Predictions of a model fitted to DFT for materials that may not exist:

Tl₂TeO₆ (#136)
functional: ML-DFT (r2SCAN)
E_f: -0.91 eV per atom

ordered K₁.₅Rb₀.₅PbHf (#5)
functional: ML-hybrid DFT (HSE06)
E_f: -0.01 eV per atom